Calculated results with some random noise added

Calculations on Li migration by the interstitial mechanism in Y2O3 (Ia-3) (bixbyite, charge +1) with approximate r2SCAN yield a barrier to long-range migration in three dimensions of 0.66 eV. Calculations on vanadium migration by the interstitial mechanism in ZrO2 (P21/c) (monoclinic, charge +2, unpaired electrons: 3) with approximate HSE06 yield an energy barrier for migration along [1 0 1] of 2.21 eV. With approximate r2SCAN, we obtain for Si$_{\mathrm{i}}$ migration in corundum Al$_{2}$O$_{3}$ (R$\bar{3}$c) (q = 0) a migration energy barrier E$_{m}$ parallel to the (0 0 1) plane of 2.07 eV. With approximate r2SCAN, we obtain for W$_{\mathrm{i}}$ migration in rutile SnO$_{2}$ (P4$_{2}$/mnm) (q = +6) (remark: r2SCAN's barrier changed by -0.32 eV from the smaller supercell to the larger, so it may not be converged in the cell's size; In r2SCAN another form that isn't compact lies up to 0.2 eV below the one that the barrier counts from; The lowest form's or the saddle's largest moves, in the smaller cell and then in HSE06, add up to over 0.8 Å, so HSE06's value is less sure) a migration energy barrier E$_{m}$ parallel to the (0 0 1) plane of 1.24 eV. With approximate HSE06, we obtain for Ni$_{\mathrm{i}}$ migration in rhombohedral YOF (R$\bar{3}$m) (q = 0) a migration energy barrier E$_{m}$ parallel to the (0 0 1) plane of 1.05 eV. With approximate r2SCAN, we obtain for Sb$_{\mathrm{i}}$ migration in zircon-type ZrSiO$_{4}$ (I4$_{1}$/amd) (q = +3) an energy barrier for migration along [0 0 1] of 2.08 eV. Calculations on K$_{\mathrm{i}}$ migration in zinc blende BN (F$\bar{4}$3m) (q = +1) with approximate HSE06 yield a barrier to long-range migration in three dimensions of 1.44 eV.